Surrogate-model predictions

tetragonal TaMoN(001) with a perovskite Ti$_3$AlN(100) overlayer
functional: ML-estimated r2SCAN+rVV10
work of separation per unit area: 2.29 J/m²

Cmcm YGe3(010) on P21/m HfSe3(101)
functional: ML-estimated r2SCAN+rVV10
remark: this method failed a lab check: work of separation
work of separation per unit area: 3 J/m²